Estimated by a model fitted to DFT

| compound | method | work of separation [J/m²] |
|---|---|---|
| Fm-3m NaBr(110) on Pnma Sb2Se3(100) | ML-estimated r²SCAN+rVV10 | 0.2 |
| P-6m2 NbN(10-11) on Pnma IrSi(010) | ML-estimated r²SCAN+rVV10 | 3.9 |
| hexagonal Be(10-11)/orthorhombic V3B4(001) | ML-estimated r²SCAN+rVV10 | 4.1 |
| rhombohedral B(01-12)/rhombohedral NaHF2(01-12) | ML-estimated r²SCAN+rVV10 | 1.1 |